formula; symmetry; system; method; remark; result
In0.4375Al0.1875Ga0.375As0.25P0.75/InxAl1−xP (x = 0.125) heterostructure grown on GaAs(001); -; -; ML-HSE06+SOC; this method failed a lab check; conduction band discontinuity ΔEc (positive if higher in In0.125Al0.875P) -0.39 eV
Gd2Tc2O7; Fd-3m; (111) surface; ML-r²SCAN; -; surface energy 1.45 J/m2